Surrogate-model predictions for real and hypothetical materials:

V3Sb(PO4)6 in P1 / ML-r²SCAN shifted to the HSE06 gap / refractive index at 589 nm: 2.04
Sn5Cu4Ga3Sc2Ba4F41 in P21, No. 4 / ML-r²SCAN shifted to the HSE06 gap / refractive index at 589 nm: 1.64
K3HPo in Pm-3m / ML-r²SCAN shifted to the HSE06 gap / refractive index at 589 nm: 2.15
Na4Ge5O12 in P-1, No. 2 / ML-r²SCAN shifted to the HSE06 gap / refractive index at 589 nm: 1.69
Nb2AlK3O8 in P-3m1, No. 164 / ML-r²SCAN shifted to the HSE06 gap / refractive index at 589 nm: 1.84
AgAs2F11 in I4/mcm / ML-r²SCAN shifted to the HSE06 gap / refractive index at 589 nm: 1.44
BeSrRb2H6 in C2/m, No. 12 / ML-r²SCAN shifted to the HSE06 gap / refractive index at 589 nm: 1.72
cadmium diiodide in P-3m1, No. 164 / ML-r²SCAN shifted to the HSE06 gap with spin–orbit coupling / refractive index at 589 nm: 2.38